Machine-learning estimates, not calculations

HfO2, B interstitial, q = +1, polar orthorhombic
functional: surrogate HSE06
migration barrier: 1.25 eV

SiC, Li_Si + V_Si complex in the -2 charge state, 3C
functional: ML-estimated r2SCAN
migration barrier: 3.8 eV

C in Fd-3m, migration of interstitial Zn, diamond-cubic, charge +1
functional: estimated HSE06
long-range migration barrier: 1.69 eV

WSe2 in P63/mmc, Sn interstitial with charge 0, bulk 2H
functional: estimated r2SCAN
diffusion barrier: 1.14 eV

α-quartz SiO2, Se_O with a neighbouring V_O in the 0 charge state
functional: estimated HSE06
migration enthalpy: 5.18 eV

ZrO2 in P42/nmc, Be hopping via vacancies, tetragonal, on Zr's site, paired with a vacancy of Zr, charge -6
functional: ML-predicted r2SCAN
migration barrier: 2.2 eV

ZrSiO4 in I41/amd, diffusing C interstitials in charge state -2, zircon-type
functional: ML-predicted r2SCAN
migration enthalpy: 1.28 eV

In2O3 in Ia-3, interstitial Co atoms with charge +1, bixbyite
functional: estimated HSE06
diffusion barrier: 0.82 eV

ZnTe, diffusing Mo interstitials carrying total charge 0, zinc-blende
functional: surrogate r2SCAN
energy barrier for diffusion (excluding formation): 0.98 eV

rutile GeO2, interstitial Cr atoms in charge state 0
functional: ML-HSE06
migration energy: 1.11 eV

TiO2 in I41/amd, Br(O) diffusing via V(O) in the +1 charge state, anatase
functional: ML-estimated HSE06
migration barrier: 2.94 eV

CdTe, -1 state of W_Cd–V_Cd pair, zinc-blende
functional: estimated r2SCAN
migration enthalpy: 1.79 eV

CaF2 in Fm-3m, Pt migration by the interstitial mechanism, fluorite-type, charge +2
functional: ML-predicted r2SCAN
migration barrier: 2.31 eV

BAs in F-43m, interstitial Cr carrying total charge +1, zinc-blende
functional: ML-estimated r2SCAN
migration barrier: 1.95 eV

cuprite Cu2O, Ni_i in charge state +2
functional: surrogate HSE06
migration barrier: 0.77 eV

ZnS in F-43m, migration of interstitial bromine, zinc-blende, charge +3
functional: estimated r2SCAN
diffusion barrier: 1.17 eV

β-Ga2O3, P on the O site paired with a O vacancy carrying total charge +1
functional: ML-estimated HSE06
migration barrier: 2.53 eV

LiTaO3 in R3c, interstitial Co diffusion, rhombohedral, charge +1
functional: ML-estimated r2SCAN
migration barrier: 1.39 eV

Ge in Fd-3m, selenium hopping via vacancies, diamond-cubic, on Ge's site, paired with a vacancy of Ge, charge +2
functional: estimated HSE06
migration barrier: 1.5 eV

GaAs in F-43m, vacancy-mediated Re diffusion, zinc-blende, on Ga's site, paired with a vacancy of Ga, charge -4
functional: ML-r2SCAN
kinetic barrier to long-range diffusion: 2.23 eV

hexagonal La2O3, substitutional Cl on the O sublattice diffusing with a O vacancy carrying total charge +1
functional: ML-estimated r2SCAN
migration energy: 2.56 eV

GaP in F-43m, I_int^+1, zinc-blende
functional: surrogate HSE06
long-range migration barrier: 1.34 eV

HfZrO4 in Pc, Fe interstitial, q = +1, ordered ferroelectric
functional: surrogate r2SCAN
migration enthalpy: 1.9 eV

θ-Al2O3, interstitial Ag atom in charge state 0
functional: surrogate HSE06
activation energy for migration: 0.17 eV